{"formula": "GaInAuPSe2", "sg": "Imm2, No. 44", "xc": "ML-DD-r²SCANH with spin-orbit coupling", "DD-r²SCANH direct–fundamental gap difference E_g,dir − E_g [eV]": 0.01}
{"formula": "NaPSeS", "sg": "Cc, No. 9", "xc": "ML-DD-r²SCANH with spin-orbit coupling", "DD-r²SCANH direct–fundamental gap difference E_g,dir − E_g [eV]": 0.03}
{"formula": "CsKAs2Se2S2", "sg": "Pm", "xc": "ML-DD-r²SCANH with spin-orbit coupling", "DD-r²SCANH direct–fundamental gap difference E_g,dir − E_g [eV]": 0.04}
{"formula": "Pa3P5O20", "sg": "P4, No. 75", "xc": "ML-DD-r²SCANH with spin-orbit coupling", "DD-r²SCANH direct–fundamental gap difference E_g,dir − E_g [eV]": 0.01}
{"formula": "Au2BaGeS4", "sg": "C222_1, No. 20", "xc": "ML-DD-r²SCANH with spin-orbit coupling", "DD-r²SCANH direct–fundamental gap difference E_g,dir − E_g [eV]": 0.14}
{"formula": "barium scandium gallium oxide (Ba2ScGaO5)", "sg": "Imma, No. 74", "xc": "ML-DD-r²SCANH with spin-orbit coupling", "DD-r²SCANH direct–fundamental gap difference E_g,dir − E_g [eV]": 0.00}
{"formula": "Cs4SCl2", "sg": "I41/amd", "xc": "ML-DD-r²SCANH with spin-orbit coupling", "DD-r²SCANH direct–fundamental gap difference E_g,dir − E_g [eV]": 0.04}
{"formula": "strontium hafnium oxide (Sr2Hf7O16)", "sg": "R-3, No. 148", "xc": "ML-DD-r²SCANH with spin-orbit coupling", "DD-r²SCANH direct–fundamental gap difference E_g,dir − E_g [eV]": 0.09}
{"formula": "mercury hafnium oxide (Hg2Hf7O16)", "sg": "R-3, No. 148", "xc": "ML-DD-r²SCANH with spin-orbit coupling", "DD-r²SCANH direct–fundamental gap difference E_g,dir − E_g [eV]": 0.04}
{"formula": "magnesium palladium uranium oxide (MgPdUO6)", "sg": "P312, No. 149", "xc": "ML-DD-r²SCANH with spin-orbit coupling", "DD-r²SCANH direct–fundamental gap difference E_g,dir − E_g [eV]": 0.03}
{"formula": "copper magnesium zinc selenide (Cu2Mg7Zn19Se27)", "sg": "Imm2, No. 44", "xc": "ML-DD-r²SCANH with spin-orbit coupling", "DD-r²SCANH direct–fundamental gap difference E_g,dir − E_g [eV]": 0.00}
{"formula": "lead indium oxide (PbIn2O4)", "sg": "Fd-3m, No. 227", "xc": "ML-DD-r²SCANH with spin-orbit coupling", "DD-r²SCANH direct–fundamental gap difference E_g,dir − E_g [eV]": 0.09}
{"formula": "mercury scandium fluoride (HgScF5)", "sg": "C2/c, No. 15", "xc": "ML-DD-r²SCANH with spin-orbit coupling", "DD-r²SCANH direct–fundamental gap difference E_g,dir − E_g [eV]": 0.04}
{"formula": "Cd3SeS2", "sg": "Cc, No. 9", "xc": "ML-DD-r²SCANH with spin-orbit coupling", "DD-r²SCANH direct–fundamental gap difference E_g,dir − E_g [eV]": 0.00}
{"formula": "Sc8Na8Se7S8O", "sg": "P-1, No. 2", "xc": "ML-DD-r²SCANH with spin-orbit coupling", "DD-r²SCANH direct–fundamental gap difference E_g,dir − E_g [eV]": 0.17}
{"formula": "zirconium tungsten oxide (ZrW2O8)", "sg": "C2/c, No. 15", "xc": "ML-DD-r²SCANH with spin-orbit coupling", "DD-r²SCANH direct–fundamental gap difference E_g,dir − E_g [eV]": 0.06}